# Neural-network predictions (not first-principles results)

[ML-r²SCAN+rVV10 with HSE06 band edges] monolayer PdSe2 on MoSi2(110) (remark: this method failed a lab check): E_c − E_F at the interface = 0.82 eV
[ML-r²SCAN+rVV10 with HSE06 band edges] 1L α-In₂Se₃ (octahedral In down) contacted by Rh(110) (remark: this method failed a lab check): E_c − E_F at the interface = -0.23 eV
[ML-r²SCAN+rVV10 with HSE06 band edges] 1L ZrSe₂ contacted by Ni(111) (remark: this method failed a lab check): E_c − E_F at the interface = 0.30 eV
[ML-r²SCAN+rVV10 with HSE06 band edges] 1L WSSe (Se side down) contacted by Ag(100) (remark: this method failed a lab check): E_c − E_F at the interface = 0.76 eV